According to ML-r2SCAN+rVV10, a-Si0.77Ca0.23O0.725N0.697 (remark: a learned potential made the glass) has a dens. of 2.82 g cm⁻³.
At the ML-r2SCAN+rVV10 level, MgTl2As3Os2SeS4 (C2/m) shows an effective mass of electrons of 0.84 m_e.
At the ML-DFT (r2SCAN) level, Sb and Ba on each other's sites in Ba8Sb (I4/mmm) (charge: 0) shows a ΔE for site exchange of a nearby atom pair of 1.74 eV.
At the ML-HSE06 + SOC level, the AlAs/InxGa1−xAs (x = 0.3125) interface, pseudomorphic on GaAs(110) (remark: this method failed a lab check) shows a barrier height for holes going from AlAs to In0.3125Ga0.6875As of -0.74 eV.
According to ML-r2SCAN+rVV10, monolayer GaSe on NiSi2(110) has a work per unit area to rigidly separate the interface of 0.33 J/m2.
At the ML-r2SCAN+rVV10 level, amorphous 40ZnO-22GeO2-21SiO2-17SnO2 (mol%) (remark: a learned potential made the glass) shows a formation energy of -1.97 eV per atom.
According to ML-DFT (r2SCAN), a neutral O vacancy in AgNbO3 (R3c) (O-rich) has a formation enthalpy of 4.39 eV.
According to ML-r2SCAN with HSE06's shift, amorphous Ta67Ti23Zr10 oxide (remark: a learned potential made the glass; this method failed a lab check) has an estimated E_Tauc of 4.41 eV.